Machine-learned estimates follow: all values approximate what the named method would give, and none is a calculation or measurement. Some random noise has been added.

Result for Be substituting for Si paired with an extra C atom between lattice sites at nearest-neighbour distance in SiGe, ordered as zinc blende (the real alloy is random), ML-estimated HSE06 level, neutral complex binding energy: 1.8 eV.
For the defect binding energy (pair and separate parts all uncharged, positive means bound) for the Pt interstitial and the Sb_Si substitutional defect side by side in Si, the ML-estimated HSE06 value is about 0.7 eV.
The ML-estimated r2SCAN result for the interfacial dopant segregation energy of Mg substituting for Si at the plane of contact between Er (hcp) and SiGe(001) (remark: an idealized interface) is -1.9 eV.
Method: ML-estimated r2SCAN; property: dopant segregation energy (best interface site relative to the semiconductor interior, negative if the interface is preferred); structure: Mg substituting for Ge at the Ti2Cu3 (relaxed from COD 1525232)/Ge(001) interface (remark: an idealized interface); value: -2.0 eV.
